| Crystal | Space group | Method | Largest atomic moment [μB] |
|---|---|---|---|
| ZrCo$_{4}$Ni$_{5}$ | P4/m, No. 83 | ML-DFT-r2SCAN | 1.95 |